Output of a DFT surrogate for real and hypothetical materials (not first-principles results):

LiGePTe3 (space group Imm2), (1 1 0) slab; ML-DFT-r2SCAN; surface formation energy: 0.16 J m⁻²
Lu3ScSb4Se12 (space group R3m), (11-20) slab; ML-r²SCAN+rVV10; surface formation energy: 0.71 J m⁻²